Machine-learning estimates

CaYRh4O8 in R3m; ML-r2SCAN; compression modulus 166 GPa
monoclinic NaErMo2O8 in No. 13; ML-HSE06; ion-clamped dielectric constant 3.70
monoclinic K2AuAsS4 in No. 11, S on the As site (S_As), at the defect's most favorable μ limit; ML-r2SCAN+rVV10 with HSE06 band edges (remark: further charges may be stable); defect formation energy E^f for a mid-gap Fermi level 1.48 eV
ZnO(000-1) with a ZrPt3 overlayer; ML-r2SCAN with HSE06 band edges (remark: this method failed a lab check); electron injection barrier 0.50 eV
RuAl(100) on an InAs(110) substrate; ML-r2SCAN+rVV10 (remark: this method failed a lab check); separation work 3.50 J m-2
P-3m1 SiTe2(0001) on P-3m1 La2O3(0001); ML-r2SCAN+rVV10 with HSE06 band edges (remark: this method failed a lab check); electron injection barrier 4.01 eV
tetragonal Li2HgSnSe4 in No. 121; ML-r2SCAN+rVV10; hole effective mass mh* 0.86 m0
orthorhombic MgBe2Te3 in No. 36; ML-DD-RSH-CAM with spin-orbit coupling; predicted energy gap 3.27 eV